ML estimates for possibly hypothetical materials (not simulated directly):

crystal & method & remark & work of separation per unit area [J/m²] \\
\hline
orthorhombic PbZrO3 (100) covered by cubic SrF2 (110) & ML-r²SCAN+rVV10 & this method failed a lab check & 0.61 \\